Values estimated by a neural network for real and hypothetical materials (not first-principles results):

ScAl3Si2 [C2/m] by ML-r²SCAN -> small-sphere absorption in water over the 700–1350 nm range 3.16 μm²/μm³
Y7Ir6 [P4/mmm] by ML-r²SCAN -> small-sphere absorption in water over the 700–1350 nm range 4.66 μm²/μm³
V2Zn3FeNi2Pt12 [Pmmm] by ML-r²SCAN -> small-sphere absorption in water over the 700–1350 nm range 2.88 μm²/μm³
CaLaMg2Pd4 [R-3m] by ML-r²SCAN -> small-sphere absorption in water over the 700–1350 nm range 5.58 μm²/μm³
ZrSiAs [P4/nmm] by ML-r²SCAN -> small-sphere absorption in water over the 700–1350 nm range 6.92 μm²/μm³
Ac8P3Te3Po [R-3m] by ML-r2SCAN+rVV10 -> small-sphere absorption in water over the 700–1350 nm range 16.8 μm²/μm³
YRu4B4 [P42/nmc] by ML-r²SCAN -> small-sphere absorption in water over the 700–1350 nm range 3.54 μm²/μm³
Zr4RhPd3 [Pm] by ML-r²SCAN -> small-sphere absorption in water over the 700–1350 nm range 5.36 μm²/μm³
VSi35Rh21Au17 [C2/c] by ML-r²SCAN -> small-sphere absorption in water over the 700–1350 nm range 4.82 μm²/μm³
Hf2AgGe3 [P63/mmc] by ML-r²SCAN -> small-sphere absorption in water over the 700–1350 nm range 4.15 μm²/μm³
Co2HfMg [Fm-3m] by ML-r²SCAN -> small-sphere absorption in water over the 700–1350 nm range 5.35 μm²/μm³
Ti2Cu2PtAu2Se [I-4m2] by ML-r²SCAN -> small-sphere absorption in water over the 700–1350 nm range 4.29 μm²/μm³
LaTiPt2Zn [I-4m2] by ML-r²SCAN -> small-sphere absorption in water over the 700–1350 nm range 6.05 μm²/μm³
CaIr2Ga3 [Cmcm] by ML-r²SCAN -> small-sphere absorption in water over the 700–1350 nm range 6.12 μm²/μm³
CaSmTiH [P4/nmm] by ML-r²SCAN -> small-sphere absorption in water over the 700–1350 nm range 6.37 μm²/μm³
Ti3CoNiIr [P4/mmm] by ML-r²SCAN -> small-sphere absorption in water over the 700–1350 nm range 6.52 μm²/μm³
Hf4TiRh5 [P4/mmm] by ML-r²SCAN -> small-sphere absorption in water over the 700–1350 nm range 6.58 μm²/μm³
Y7Rh2Pd2 [Imm2] by ML-r²SCAN -> small-sphere absorption in water over the 700–1350 nm range 5.79 μm²/μm³
HfSc5C4 [C2/m] by ML-r²SCAN -> small-sphere absorption in water over the 700–1350 nm range 5.43 μm²/μm³
Sr2Ag3Ge [Fmmm] by ML-r²SCAN -> small-sphere absorption in water over the 700–1350 nm range 6.14 μm²/μm³
Hf2Sc14Cu4NiPd7 [Imm2] by ML-r²SCAN -> small-sphere absorption in water over the 700–1350 nm range 6.51 μm²/μm³
Nd2InPb2 [P4/mbm] by ML-r²SCAN -> small-sphere absorption in water over the 700–1350 nm range 4.70 μm²/μm³
Zr10RhSnGe4 [I422] by ML-r²SCAN -> small-sphere absorption in water over the 700–1350 nm range 5.55 μm²/μm³
Zr7V12Ag [C2/m] by ML-r²SCAN -> small-sphere absorption in water over the 700–1350 nm range 3.84 μm²/μm³
Mg2AuZn5 [Pbam] by ML-r²SCAN -> small-sphere absorption in water over the 700–1350 nm range 1.15 μm²/μm³
Ba3B2 [P4/mmm] by ML-r²SCAN -> small-sphere absorption in water over the 700–1350 nm range 11.6 μm²/μm³
SrZn5GaBi3Pd42 [P4/mmm] by ML-r²SCAN -> small-sphere absorption in water over the 700–1350 nm range 4.01 μm²/μm³
AlCo4Rh [F-43m] by ML-r²SCAN -> small-sphere absorption in water over the 700–1350 nm range 4.05 μm²/μm³
Y2Zn3 [Cmmm] by ML-r²SCAN -> small-sphere absorption in water over the 700–1350 nm range 5.75 μm²/μm³
Au3ZnGa2 [I4/mcm] by ML-r²SCAN -> small-sphere absorption in water over the 700–1350 nm range 2.42 μm²/μm³
Ba15MgZn4Cr2Pt2 [I4/mmm] by ML-r²SCAN -> small-sphere absorption in water over the 700–1350 nm range 7.75 μm²/μm³
Ir2Pt3Cr2 [C2/m] by ML-r²SCAN -> small-sphere absorption in water over the 700–1350 nm range 2.77 μm²/μm³